Estimated by a model fitted to DFT

{"formula": "θ-aluminum(III) oxide", "case": "H interstitial defect neighboring an Y-for-Al substitution", "xc": "surrogate HSE", "E_bind for Fermi energy at the valence band edge (> 0 is attractive) [eV]": 0.01}
{"formula": "cubic BN (boron nitride)", "sg": "F-43m, No. 216", "case": "Ga-for-B substitution neighboring an As-for-N substitution", "xc": "ML-HSE", "E_bind for As_N⁺² + Ga_B⁰ -> (As_N-Ga_B)⁺² (> 0 is attractive) [eV]": 0.27}
{"formula": "wurtzite AlN", "sg": "P63mc", "case": "Ca on Al's site next to Mn on Al's site", "xc": "surrogate HSE", "E_bind for Ca_Al⁻¹ + Mn_Al⁰ -> (Ca_Al-Mn_Al)⁻¹ (> 0 is attractive) [eV]": 0.3}
{"formula": "wurtzite BeO", "sg": "P63mc", "case": "As on O's site next to Sc on Be's site", "xc": "ML-predicted HSE", "E_bind for Fermi energy at the conduction band edge (> 0 is attractive) [eV]": 0.66}